# Learned estimates of DFT results for real and hypothetical materials

[ML-r2SCAN] Au2 Ge1 La4 (R-3m): imaginary part of the interband dielectric function at 1 eV = 38.7
[ML-r2SCAN] YZr2Ti4Ag4Os2 (Cmcm): imaginary part of the interband dielectric function at 1 eV = 37.8
[ML-r2SCAN] Zn2SnP (P4/ncc): imaginary part of the interband dielectric function at 1 eV = 13.3
[ML-r2SCAN] Al2 Ga4 Hf1 Mg1 (P4/mmm): imaginary part of the interband dielectric function at 1 eV = 59